Estimates, from a fitted model

# ML-estimated band gap [eV]; ML-estimated bulk modulus [GPa]
KSr2Nb3O10: 3.36, 99
Ba₇H₁₂Cl₂: 3.56, 30.6
LaCd3O7 (P21/m): 2.87, 113
CdSnAs₁.₉N₀.₁: 0.24, 61
Cu2.207Mg0.3135Zn0.7315Sn1.002S4: 1.48, 70
Rb₂Bi₇.₈Cr₀.₂Se₁₃: 0.49, 30.8
RbSnCl₃: 3.45, 16.8
TlAgZrS₃: 1.48, 43.2
Na₂Ga₂GeSe₆: 2.57, 23.6
Sr2GeAs2: 0.79, 48.1
Ti₃H₈Pb₃S₂O₁₉: 3.43, 54
Nd4SrTi4O15: 3.71, 175
Cs₂CdO₂: 3.06, 34.0
Li₆Ge₀.₉₉MoRu₀.₀₁O₈: 3.04, 92
GaCuAsO₅: 3.14, 74
Zn₄.₂GaSn₀.₈O₇: 3.09, 153